formula  symmetry  theory  ε1 at 633 nm
C2InTeZr4  P-6m2  ML-r2SCAN meta-GGA  2
Zr2Pt4AgGa3  P-4m2  ML-r2SCAN meta-GGA  -1
YHf3N3  P21/m  ML-r2SCAN meta-GGA  -1
ThHfBi intermetallic  I4/mmm  ML-r2SCAN meta-GGA  3
Zr5Fe4N  P4/mmm  ML-r2SCAN meta-GGA  3
BaMg2PtAg intermetallic  I4mm  ML-r2SCAN meta-GGA  -10
PdSi4Ti5  P4/mmm  ML-r2SCAN meta-GGA  0
BaSr8Co4 intermetallic  I4/m  ML-r2SCAN meta-GGA  -3
Ba3In13Mg16Pt2Sc9  I-4  ML-r2SCAN meta-GGA  -6
calcium copper silver germanide Ca2Cu3AgGe4  P-4m2  ML-r2SCAN meta-GGA  -11
Cu4In3Ga intermetallic  R3  ML-r2SCAN meta-GGA  -24
HoGa intermetallic  Cmcm  ML-r2SCAN meta-GGA  1
Ca6Cd3I2NiZn2  I4/mmm  ML-r2SCAN meta-GGA  -5
SrMg2InSn  I4mm  ML-r2SCAN meta-GGA  0
ZrTi4Cr5 intermetallic  P4/mmm  ML-r2SCAN meta-GGA  8
Ba4Nb3Cu40Ir intermetallic  Pmm2  ML-r2SCAN meta-GGA  -8